Surrogate-model predictions

## Ta (110) with a MgPd (110) overlayer
ML-estimated r2SCAN+rVV10 results
interfacial work of separation: 3.26 J/m²

## P-31m Ta2N(10-10) on I41/amd SrCu2O2(100)
ML-estimated r2SCAN+rVV10 results
remark: this method failed a lab check: work of separation
interfacial work of separation: 2.92 J/m²

## Co2MnAl (100) with a HfH2 (101) overlayer
ML-estimated r2SCAN+rVV10 results
interfacial work of separation: 3.38 J/m²

## Cu2GeSe3 (010) with a GdGaO3 (001) overlayer
ML-estimated r2SCAN+rVV10 results
interfacial work of separation: 1.28 J/m²